Estimates for ideal, clean interfaces

Pmn2_1 WTe2(001) on a Pmmn Cu3Al(021) substrate by surrogate r²SCAN+rVV10 => interface separation energy 0.77 J/m^2
Pbam PbZrO3(100) on Fm-3m GeTe(110) by surrogate r²SCAN+rVV10 => interface separation energy 0.55 J/m^2
I4/mmm OsAl2(001) on a Fd-3m Ca2Ta2O7(100) substrate by surrogate r²SCAN+rVV10 => interface separation energy 1.02 J/m^2
Al(111)/Sn-ended Zr2SnC(0001) interface by surrogate r²SCAN+rVV10 (remark: this method has passed no lab check, and failed one on pairs that react) => work of interfacial separation per unit area 1.84 J/m^2
Immm Ti3B4(001) on a Fm-3m KBr(110) substrate by surrogate r²SCAN+rVV10 (remark: this method failed a lab check: work of separation) => interface separation energy 0.47 J/m^2
Fm-3m NbC(100) on P63/mmc Re(10-10) by surrogate r²SCAN+rVV10 => interface separation energy 3.68 J/m^2
Fm-3m PbTe(100) on an I4/mmm Ca4Sb2O(001) substrate by surrogate r²SCAN+rVV10 => interface separation energy 0.92 J/m^2
Im-3m Ta(100) on a Pm-3m RbGeI3(110) substrate by surrogate r²SCAN+rVV10 (remark: this method failed a lab check: work of separation) => interface separation energy 2.25 J/m^2